Surrogate-model predictions

- h-boron nitride (P6$_{3}$/mmc), B–Sn complex (B$_{\mathrm{N}}$–Sn$_{\mathrm{B}}$): ML-estimated HSE binding energy (positive if they attract) (B_N(-2) + Sn_B(-1) → B_N–Sn_B(-3)) 0.62 eV
- zirconium silicate (I4$_{1}$/amd), Cu–Mg complex (Cu$_{\mathrm{Si}}$–Mg$_{\mathrm{Si}}$): ML-predicted HSE (remark: shallow levels aren't counted) transition level above valence band (-4/-5) 4.73 eV
- fcc platinum, vacancy-mediated Be diffusion on the Pt sublattice: surrogate r²SCAN migration barrier 0.78 eV
- 2H-tungsten disulfide (P6$_{3}$/mmc), C–H complex (C$_{\mathrm{i}}$–H$_{\mathrm{i}}$): surrogate HSE binding energy (positive if they attract) (between neutral defects) 2.47 eV
- zinc-blende aluminum arsenide, vanadium interstitial migration, triply positive: ML-predicted r²SCAN migration barrier 1.55 eV
- α-quartz SiO2 (P3221), As on O's site next to interstitial Na: surrogate HSE binding energy (positive if they attract) (As_O(-1) + Na_i(+1) → As_O–Na_i(0)) 1.52 eV
- rhombohedral yttrium oxyfluoride, Pd interstitial migration, doubly positive: surrogate r²SCAN migration barrier 2.03 eV
- HfO2 (Pca21), Fe on Hf's site next to a vacancy of O: estimated HSE binding energy (positive if they attract) (between neutral defects) 4.58 eV
- wurtzite AlN (P63mc), Ba on Al's site next to Ti on Al's site: surrogate HSE (remark: shallow levels aren't counted) transition level above valence band (-1/-2) 5.48 eV
- molybdenite (molybdenum disulphide) (P6$_{3}$/mmc), C–H complex (C$_{\mathrm{i}}$–H$_{\mathrm{i}}$): ML-predicted HSE (remark: shallow levels aren't counted) transition level above valence band (+1/0) 0.82 eV
- anatase titanium dioxide, Ta interstitial migration, net charge +5: ML-r²SCAN migration barrier 2.26 eV
- germanium-I, Te–Mn complex (Te$_{\mathrm{Ge}}$–Mn$_{\mathrm{i}}$): ML-predicted HSE binding energy (positive if they attract) (Te_Ge(+2) + Mn_i(0) → Te_Ge–Mn_i(+2)) 0.16 eV